ML-r²SCAN+rVV10 with HSE06 band edges predicts that chalcopyrite-type CuPN2 (100) with an orthorhombic PbO (100) overlayer has a valence offset (film less substrate) of -0.43 eV.

ML-r²SCAN+rVV10 with HSE06 band edges gives tetragonal YPO4 (110) with a cubic FeSi (100) overlayer, coincidence cell 2 a valence offset (film less substrate) of 4.10 eV.

ML-r²SCAN+rVV10 with HSE06 band edges gives Amm2 KNbO3(010) on R-3 MgPSe3(0001) a valence offset (film less substrate) of -1.01 eV.

ML-r²SCAN+rVV10 with HSE06 band edges predicts that tetragonal HgCdTe2 (100) [zincblende (110)] with an orthorhombic Sb2S3 (101) overlayer has a valence offset (film less substrate) of -0.88 eV.